Estimated by a model fitted to DFT

| Crystal | Space group | System | Method | Migration barrier [eV] |
|---|---|---|---|---|
| Ge | Fd-3m | P migration by the interstitial mechanism, diamond-cubic, charge -1 | ML-predicted r²SCAN | 0.64 |
| tetragonal ZrSiO₄ | I4₁/amd | S diffusing interstitially, zircon-type, q=+2 | ML-predicted r²SCAN | 1.39 |